Estimates, from a fitted model

# ML-estimated thermal conductivity λ [W m⁻¹ K⁻¹]; ML-estimated volume per atom [Å³ per atom]; ML-estimated fusion temperature [kelvin]
As2 Ge1 Mg1: 8.4 24.3 1100
NdSe0.7S0.3: 20.6 24.7 2300
P2 S7 Sn1: 1.89 24.5 770
Cu3TaS3.93Se0.07: 3.45 20.1 1400
F6 Se1: 1.47 14.77 150
Sr2SiS4: 1.25 24.4 1600
ordered BaS0.25Se0.75: 3.40 34.8 2100
LiGaSi3O8: 3.02 12.48 1500
K2Ge12P7: 3.38 23.1 930
Ti0.8Y0.2O1.926: 2.00 11.05 1900
Ba2 Br2 Cu1 O2: 2.49 22.2 1300
Na2 O8 S1 Ti2: 1.92 12.54 1100
B3 Ca4 S10 Y1: 1.41 21.2 1300
NaPSrO4: 2.03 12.79 1600
Na0.06K0.94LuW2O8: 2.94 12.83 1500
Fe1 O4 Rh2: 7.6 11.14 1800
MnS2Te: 2.06 22.5 940
Sc0.8Yb1.2Si2O7: 4.39 12.14 2200
Al0.96Ga0.04N: 49.1 10.48 2600
Au1 Br3 Cs3 I4 K1: 0.340 42.1 690
Se0.9S0.1: 1.08 27.1 470
InBAs2: 11.2 19.66 1200
Rh0.59Co0.41F3: 2.83 12.19 870
Br1 F1: 1.32 21.9 250